Approximate values from a learned model for real and hypothetical materials (not simulated directly)

ML-r2SCAN on a learned potential's paths predicts that S migration by the vacancy mechanism in Sb5S8 (C2/m) (charge: -2, path: the easiest) has a migration barrier of 0.76 eV.

ML-r2SCAN on a learned potential's paths gives v_O migration in Nb4Fe2Co4I2O25 (Cm, monoclinic) (path: the easiest) a migration barrier of 1.12 eV.

ML-r2SCAN on a learned potential's paths predicts that Ca migration by the interstitial mechanism in Ca5NbN5 (Pbcm) (charge: 2, path: the easiest) has a migration barrier of 0.42 eV.

ML-r2SCAN on a learned potential's paths predicts that v_Y migration in Cu3Y12Mg (P4/mmm, tetragonal) (path: the easiest) has a migration barrier of 0.54 eV.

ML-r2SCAN on a learned potential's paths predicts that v_Ru migration in MnRu (Pnma, orthorhombic) (path: the easiest) has a migration barrier of 1.62 eV.

ML-r2SCAN on a learned potential's paths gives chromium hopping between interstitial positions in LiNiCrF6 (P42nm, tetragonal) (ion charge: 2, path: the easiest) a migration barrier of 1.52 eV.

ML-r2SCAN on a learned potential's paths predicts that scandium hopping between interstitial positions in Sc2MnAl (I4mm, tetragonal) (path: the easiest) has a migration barrier of 0.37 eV.

ML-HSE06 on a learned potential's paths gives copper hopping between interstitial positions in CuTaF8 (P21/m, monoclinic) (ion charge: 2, path: the easiest) a migration barrier of 0.99 eV.